* KAgCs4Sb2 (P6_3/m): ML-r2SCAN+rVV10 hole effective mass 2.21 mₑ
* NaOsMo2O8 (P-3): ML-r2SCAN+U hole effective mass 5.4 mₑ
* CsRb2As2Cl9 (P-3m1): ML-r2SCAN+rVV10 hole effective mass 1.10 mₑ
* Pd2MnF6 (P4_2/mnm): ML-r2SCAN+U hole effective mass 3.3 mₑ
* Ba3Gd(BO3)3 (R-3): ML-DFT (r2SCAN) hole effective mass 10.7 mₑ
* Cd14Ge3B2O20 (P1): ML-DFT (r2SCAN) hole effective mass 2.54 mₑ
* Mg14CoCrO16 (Pm-3m): ML-r2SCAN+U hole effective mass 8.4 mₑ
* Sc4Cr2O9 (P-3c1): ML-DFT (r2SCAN) hole effective mass 14.2 mₑ
* HgCa3F8 (Cm): ML-DFT (r2SCAN) hole effective mass 5.0 mₑ
* MnCaO4 (P2_1/c): ML-r2SCAN+U hole effective mass 5.2 mₑ
* MoCaO4 (Fm-3): ML-DFT (r2SCAN) hole effective mass 6.2 mₑ
* VTiTbN4 (P4_122): ML-DFT (r2SCAN) hole effective mass 0.95 mₑ